Calculated results with some random noise added

Task: estimate the approximate HSE06 result for carbon in place of one oxygen atom next to magnesium replacing a hafnium atom in HfZrO4 (Pc) (an ordered alloy).
Answer: energy of the -2/-4 transition above the valence band top 4.09 eV

Q: What does approximate DFT-HSE06 give for a pair made of a B-for-Si substitution and a vanadium-for-Si substitution in 4H-carborundum (P63mc)?
A: The trap level Et − Ev (2-/-) is 2.16 eV.

Task: estimate the approximate HSE06 result for a vacancy on the Al sublattice as a nearest neighbour of a vacancy left by a missing O atom in α-Al2O3 (remark: v_Al can rearrange into a lower defect).
Answer: pair binding energy at total charge -2 1.63 eV

Q: What does approximate HSE06 give for C on N's site next to Zr on Al's site in wurtzite AlN (P63mc)?
A: The (+1/0) level measured from the valence band maximum is 0.81 eV.